Values estimated by a neural network

YRh2 on top of InGaAs2(001) / ML-r²SCAN with HSE06 band edges (remark: this method failed a lab check) / ΦBn -0.29 eV